Properties predicted by machine learning for materials that may not exist.

According to ML-r2SCAN+rVV10, tetragonal Pt<sub>2</sub>Si(101) grown on orthorhombic TiSi(001) (remark: this method failed a lab check) has a work of interfacial separation of 2.9 J m⁻².

According to ML-r2SCAN+rVV10, orthorhombic perovskite BaTiO<sub>3</sub>(010) grown on cubic PbTiO<sub>3</sub>(100) (remark: this method failed a lab check) has a work of interfacial separation of 1.5 J m⁻².

According to ML-r2SCAN+rVV10, hexagonal Ru(10-10) grown on B1 LaBi(100) (remark: this method failed a lab check) has a work of interfacial separation of 2.8 J m⁻².

According to ML-r2SCAN+rVV10, cubic PbF<sub>2</sub>(111) grown on trigonal MgBr<sub>2</sub>(0001) (remark: this method failed a lab check) has a work of interfacial separation of 0.2 J m⁻².

At the ML-r2SCAN+rVV10 level, I-42d ZnSiAs2(100) on Fm-3m ZnO(100) (remark: this method failed a lab check) shows a work of interfacial separation of 0.5 J m⁻².

At the ML-r2SCAN+rVV10 level, Fm-3m Cu(111) on R-3 HgGeO3(0001) (remark: this method failed a lab check) shows a work of interfacial separation of 1.5 J m⁻².

At the ML-r2SCAN+rVV10 level, Fm-3m Mg2Si(111) on P-421m BaS3(101) (remark: this method failed a lab check) shows a work of interfacial separation of 0.9 J m⁻².

According to ML-r2SCAN+rVV10, face-centered cubic Pt(100) grown on hexagonal MnTe(0001) (remark: this method failed a lab check) has a work of interfacial separation of 2.7 J m⁻².